# ML estimates (not first-principles results)

## orthorhombic TiGe3O8 [Immm]
ML-r²SCAN results
electron effective mass along [001]: 1.1 m0